* PbIr on amorphous Al2O3: ML-r²SCAN (remark: a learned potential made the glass) unrelaxed interfacial separation energy per unit area 0.27 J/m^2
* largely disordered TiZr on a HfO2 substrate: ML-r²SCAN (remark: a learned potential made the glass) unrelaxed interfacial separation energy per unit area 4.25 J/m^2
* IrRu on a ZrO2 substrate: ML-r²SCAN (remark: a learned potential made the glass) unrelaxed interfacial separation energy per unit area 2.18 J/m^2
* Sc3Ti on a HfO2 substrate, with 4.5 interfacial O atoms per nm²: ML-r²SCAN (remark: a learned potential made the glass) unrelaxed interfacial separation energy per unit area 3.98 J/m^2
* crystalline W3V on a ZrO2 substrate, with 4.5 interfacial O atoms per nm²: ML-r²SCAN (remark: a learned potential made the glass) unrelaxed interfacial separation energy per unit area 3.39 J/m^2
* BaCu on a HfO2 substrate, with 4.5 interfacial O atoms per nm²: ML-r²SCAN (remark: a learned potential made the glass) unrelaxed interfacial separation energy per unit area 2.65 J/m^2
* crystalline Cu3TaN4 on a SiO2 substrate: ML-r²SCAN (remark: a learned potential made the glass) unrelaxed interfacial separation energy per unit area 1.00 J/m^2
* largely disordered Zr3Cr on an Al2O3 substrate, with 2 interfacial O atoms per nm²: ML-r²SCAN (remark: a learned potential made the glass) unrelaxed interfacial separation energy per unit area 3.55 J/m^2